ML estimates for known or invented materials (not simulated directly)

We ran ML-r2SCAN+rVV10 shifted to the HSE06 gap on Cs2BaIBrCl2 (I4mm) and found that its ν_d is 33.5.
We ran ML-r2SCAN+rVV10 shifted to the HSE06 gap on rhombohedral Gd2SCl2F2 (R-3m, rhombohedral) and found that its ν_d is 32.3.
When monoclinic Tl2Mn(SO4)F3 (C2, monoclinic) is calculated with ML-r2SCAN+U shifted to the HSE06 gap, the ν_d is 18.0.
When orthorhombic Sc2CuNi3Ag2F16 (Cmmm, orthorhombic) is calculated with ML-r2SCAN+U shifted to the HSE06 gap, the ν_d is 43.1.
When trigonal NaCdInCl6 (sodium cadmium indium chloride) (P312, trigonal) is calculated with ML-r2SCAN+rVV10 shifted to the HSE06 gap, the ν_d is 37.4.
When tetragonal sulfur trioxide (P-421m, tetragonal) is calculated with ML-r2SCAN shifted to the HSE06 gap, the ν_d is 74.
When monoclinic ThV3In2ClO12 (C2/m, monoclinic) is calculated with ML-r2SCAN shifted to the HSE06 gap, the ν_d is 24.7.
When cubic AuSbF6 (Ia-3, cubic) is calculated with ML-r2SCAN shifted to the HSE06 gap, the ν_d is 17.0.